Calculated results with some random noise added

approximate HSE06 run on monoclinic HfO2 (P21/c), Sn on Hf's site next to interstitial O finished: E_b (positive means attraction) for Sn_{Hf}× + Oᵢ′′ -> (Sn_{Hf}–Oᵢ)′′ = -0.09 eV